Machine-learning estimates, not calculations

With estimated r²SCAN+rVV10, we obtain for Ti5Si3(10-10) with a NbGa3(001) overlayer a work of separation (WoS) of 3.6 J m⁻².

With estimated r²SCAN+rVV10, we obtain for hexagonal C(0001) with a V3Si(111) overlayer a work of separation (WoS) of 1.4 J m⁻².

Calculations on Ti2AlN(0001) with a Sr(10-11) overlayer with estimated r²SCAN+rVV10 yield a work of separation (WoS) of 1.9 J m⁻².

With estimated r²SCAN+rVV10, we obtain for LiF(100) with a TaB2(10-12) overlayer (remark: this method failed a lab check: work of separation) a work of separation (WoS) of 0.9 J m⁻².

With estimated r²SCAN+rVV10, we obtain for P63/mmc Ru(0001) on Fm-3m TmN(100) (remark: this method failed a lab check: work of separation) a work of separation (WoS) of 2.5 J m⁻².

Calculations on Os(10-10) with a TiAl3(112) overlayer with estimated r²SCAN+rVV10 yield a work of separation (WoS) of 4.8 J m⁻².

Calculations on PdCu3(111) with a CuS(0001) overlayer with estimated r²SCAN+rVV10 yield a work of separation (WoS) of 2 J m⁻².

With estimated r²SCAN+rVV10, we obtain for GaAsO4(0001) with a K3As(0001) overlayer a work of separation (WoS) of 2.2 J m⁻².

Calculations on KAuO2(001) with a cubic HfO2(111) overlayer with estimated r²SCAN+rVV10 yield a work of separation (WoS) of 0.4 J m⁻².

With estimated r²SCAN+rVV10, we obtain for TmIn3(100) with a Nb5N6(10-10) overlayer a work of separation (WoS) of 3 J m⁻².

With estimated r²SCAN+rVV10, we obtain for Im-3m Mo(110) on Pc Ag2ZnSiO4(010) (remark: this method failed a lab check: work of separation) a work of separation (WoS) of 2.4 J m⁻².

With estimated r²SCAN+rVV10, we obtain for tetragonal BaTiO3(100) with a NiSb(10-11) overlayer (remark: this method failed a lab check: work of separation) a work of separation (WoS) of 1.5 J m⁻².